Approximate values from a learned model for real and hypothetical materials

[ML-r2SCAN+rVV10] amorphous Si–C–N–O (8 at.% Si, 67 at.% C, 16 at.% N and 9 at.% O, mass density 2.592 g cm⁻³) (remark: a learned potential made the glass; the potential biases the coordination): mean coordination number = 3.0
[ML-r2SCAN+rVV10] amorphous Nb–F (74 at.% Nb and 26 at.% F, mass density 2.292 g cm⁻³) (remark: a learned potential made the glass; the potential biases the coordination): mean coordination number = 7.7
[ML-r2SCAN+rVV10] amorphous Hf–Si–Se (53 at.% Hf, 27 at.% Si and 20 at.% Se) (remark: a learned potential made the glass): mean coordination number = 9.7
[ML-r2SCAN+rVV10] amorphous Ge–As–S (19 at.% Ge, 42 at.% As and 39 at.% S) (remark: a learned potential made the glass): mean coordination number = 2.8
[ML-DFT (r2SCAN)] amorphous Ta–Zr–B (63 at.% Ta, 25 at.% Zr and 12 at.% B) (remark: a learned potential made the glass): mean coordination number = 12.2
[ML-r2SCAN+rVV10] amorphous Zr–C–N–H (13 at.% Zr, 58 at.% C, 7 at.% N and 22 at.% H, mass density 2.733 g cm⁻³) (remark: a learned potential made the glass; the potential biases the coordination): mean coordination number = 3.9
[ML-r2SCAN+rVV10] amorphous Fe–Si–C–H (14 at.% Fe, 70 at.% Si, 3 at.% C and 13 at.% H, mass density 2.389 g cm⁻³) (remark: a learned potential made the glass; the potential biases the coordination): mean coordination number = 4.5
[ML-r2SCAN+rVV10] amorphous B45N46C9 at 2.961 g/cm³ (remark: a learned potential made the glass; the potential biases the coordination): mean coordination number = 3.4
[ML-DFT (r2SCAN)] amorphous Ni–Pt–B–P (49 at.% Ni, 26 at.% Pt, 18 at.% B and 7 at.% P) (remark: a learned potential made the glass): mean coordination number = 11.3
[ML-DFT (r2SCAN)] amorphous Ta–Al–Ti (68 at.% Ta, 22 at.% Al and 10 at.% Ti) (remark: a learned potential made the glass): mean coordination number = 12.5
[ML-r2SCAN+rVV10] amorphous Ge–As–Te–Se (24 at.% Ge, 5 at.% As, 41 at.% Te and 30 at.% Se) (remark: a learned potential made the glass): mean coordination number = 2.6
[ML-DFT (r2SCAN)] amorphous Hf–Zr–Zn–B (50 at.% Hf, 8 at.% Zr, 8 at.% Zn and 34 at.% B) (remark: a learned potential made the glass): mean coordination number = 11.2
[ML-DFT (r2SCAN)] amorphous Co–Ni–B (62 at.% Co, 23 at.% Ni and 15 at.% B) (remark: a learned potential made the glass): mean coordination number = 12.2
[ML-r2SCAN+rVV10] amorphous In–Se–S (8 at.% In, 60 at.% Se and 32 at.% S) (remark: a learned potential made the glass): mean coordination number = 2.3
[ML-DFT (r2SCAN)] amorphous Co–Cr–B (76 at.% Co, 3 at.% Cr and 21 at.% B) (remark: a learned potential made the glass): mean coordination number = 12.2
[ML-r2SCAN+rVV10] amorphous Hf–Sn–Ge–Se (25 at.% Hf, 12 at.% Sn, 18 at.% Ge and 45 at.% Se) (remark: a learned potential made the glass): mean coordination number = 4.9
[ML-r2SCAN+rVV10] amorphous Ge9Se86Te5 (remark: a learned potential made the glass): mean coordination number = 2.2
[ML-DFT (r2SCAN)] amorphous Zr78Ir22 (remark: a learned potential made the glass): mean coordination number = 12.4
[ML-r2SCAN+rVV10] amorphous Si59N28H13 at 2.331 g/cm³ (remark: a learned potential made the glass; the potential biases the coordination): mean coordination number = 3.6
[ML-DFT (r2SCAN)] amorphous Fe–La–P (64 at.% Fe, 22 at.% La and 14 at.% P) (remark: a learned potential made the glass): mean coordination number = 11.3
[ML-r2SCAN+rVV10] amorphous Zr–In (93 at.% Zr and 7 at.% In) (remark: a learned potential made the glass): mean coordination number = 12.1
[ML-r2SCAN+rVV10] amorphous Ge35Si25S28Se12 (remark: a learned potential made the glass): mean coordination number = 3.2
[ML-r2SCAN+rVV10] amorphous Sn–Te–Se (20 at.% Sn, 25 at.% Te and 55 at.% Se) (remark: a learned potential made the glass): mean coordination number = 2.7
[ML-r2SCAN+rVV10] amorphous Si51Zn12La37 (remark: a learned potential made the glass): mean coordination number = 9.5
[ML-r2SCAN+rVV10] amorphous In–Al–Te–S (24 at.% In, 11 at.% Al, 41 at.% Te and 24 at.% S) (remark: a learned potential made the glass): mean coordination number = 3.3
[ML-DFT (r2SCAN)] amorphous Fe–W–Zr–B (75 at.% Fe, 10 at.% W, 5 at.% Zr and 10 at.% B) (remark: a learned potential made the glass): mean coordination number = 12.4
[ML-r2SCAN+rVV10] amorphous In–As–Te–Se (15 at.% In, 6 at.% As, 33 at.% Te and 46 at.% Se) (remark: a learned potential made the glass): mean coordination number = 2.8
[ML-r2SCAN+rVV10] amorphous As20S80 (remark: a learned potential made the glass): mean coordination number = 2.2
[ML-r2SCAN+rVV10] amorphous Sb21Ge18Te61 (remark: a learned potential made the glass): mean coordination number = 2.7
[ML-DFT (r2SCAN)] amorphous Fe–Al–Si (77 at.% Fe, 10 at.% Al and 13 at.% Si) (remark: a learned potential made the glass): mean coordination number = 12.5
[ML-r2SCAN+rVV10] amorphous Ge–Si–Te–Se (41 at.% Ge, 20 at.% Si, 22 at.% Te and 17 at.% Se) (remark: a learned potential made the glass): mean coordination number = 3.2
[ML-DFT (r2SCAN)] amorphous Zr–Cu–Si–N (46 at.% Zr, 21 at.% Cu, 24 at.% Si and 9 at.% N) (remark: a learned potential made the glass): mean coordination number = 11.1